# Neural-network predictions for real and hypothetical materials

When Ag12Ga4Ca7Ba [P3m1, no. 156] is calculated with ML-r2SCAN, the plasma energy ħω_p is 3.00 eV.